Estimates from a network trained on simulations

Calculations on LaMgGa4Pd2 (Cmcm) with ML-DFT-r2SCAN yield a Drude plasma energy ħΩ_p of 4.30 eV.
Calculations on Ga9Ge4Mo3Pt2 (P-62m) with ML-DFT-r2SCAN yield a Drude plasma energy ħΩ_p of 2.96 eV.